To the reader: each result here is what a machine-learned model estimates the named functional would give, not a calculation or measurement. Some random noise has been added.

In the ML-estimated HSE06 description of one Mn atom in an interstitial position trapped by a single Te2V defect in Ge (remark: all defects neutral), the incremental interstitial binding energy is 2.5 eV.
ML-estimated r2SCAN predicts the best-site segregation energy (interface minus semiconductor interior) for an extra S atom between lattice sites at the junction of V3Pd (relaxed from COD 1523039) and Si(110) (remark: an idealized interface) to be about -2.32 eV.
For NiAl(110) on ε-TaN-type TaN(11-20) with 2.9e14 Al atoms per square centimetre between them (remark: this method has passed no lab check, and failed one on pairs that react), the impurity-modified work of separation at the ML-estimated r2SCAN+rVV10 level of theory is 1.5 J/m².
According to ML-estimated HSE06, the association energy (energy released on pairing, with all species neutral) for a single S interstitial directly beside H occupying one F site in fluorite CaF2 equals 4.0 eV.
The ML-estimated r2SCAN data give the segregation energy (final minus initial energy as the dopant leaves the semiconductor interior for the best interface site) for the Hf interstitial at the interface that SiGe(001) forms with Ag (remark: an idealized interface) as -1.9 eV.
In the case of a single Al atom replacing Mg as a nearest neighbour of an interstitial Mn atom in rock-salt MgO, the association energy (energy released on pairing, with all species neutral) from ML-estimated HSE06 is 2.6 eV.
The short answer is that the ML-estimated HSE06 binding energy (separated minus paired, all defects neutral) for the 1NN complex of Zn at an interstitial site with a single Al atom replacing Si in SiGe, ordered as zinc blende (the real alloy is random) is 1.5 eV.
Next is the NiAs (NiAs type)/Ge(001) interface with one vanadium atom in an interstitial position (remark: an idealized interface), where ML-estimated r2SCAN puts the segregation energy (minimum dopant energy over interface sites minus its energy within the semiconductor) at -3.5 eV.
The ML-estimated HSE06 number for the binding energy (energy released when two neutral defects form a neutral pair) of SiGe, ordered as zinc blende (the real alloy is random) containing the Sr-on-Si substitution and the Co interstitial as nearest neighbours is 2.1 eV.
According to ML-estimated r2SCAN+rVV10, the work of separation (relaxed separated slabs minus the joined interface, per unit area, with the impurity on its preferred side) for the interface between La(111) and MnP-type PdSi(011) containing 11.1 atoms of O per square nanometre (remark: this method has passed no lab check, and failed one on pairs that react) equals 2.1 J/m2.
Method: ML-estimated r2SCAN; property: work of separation (relaxed, with the impurity staying on whichever surface gives the lower energy); structure: Ta(110) on δ-MoN-type MoN(10-10) with 6.2 atoms of C per square nanometre between them (remark: not checked against measurements); value: 2.2 J/m2.
The relaxed adhesion energy (work per area to split the interface, minimized over which surface keeps the impurity) obtained with ML-estimated r2SCAN for Pt(001) on Pd2Si(11-21) (Fe2P structure) with 4.7 atoms of Zr per square nanometre between them (remark: not checked against measurements) is 2.8 J/m².
The predicted segregation energy (final minus initial energy as the dopant leaves the semiconductor interior for the best interface site) for an extra vanadium atom between lattice sites placed at the YZn-on-Si(001) interface (remark: an idealized interface), using ML-estimated r2SCAN, is -2.1 eV.
For the Ti interstitial at the La3In (relaxed from COD 1538828)/Si(001) interface (remark: an idealized interface), ML-estimated r2SCAN gives the interface segregation energy (lowest-energy interface site minus semiconductor bulk site) as -1.3 eV.
This section concerns an overlayer of TiN(001) on FeSi-type CoSi(001) with Al at a coverage of 1/4 ML at the buried interface (remark: not checked against measurements), whose interfacial work of separation (both surfaces relaxed, impurity retained by the one that binds it more strongly) in ML-estimated r2SCAN is 1.1 J/m².
Applied to monolayer MoS2 containing Re at a site normally held by Mo and the F adatom as nearest neighbours, ML-estimated HSE06 gives the binding energy (neutral pair relative to its separate neutral parts, positive if bound) as 1.6 eV.
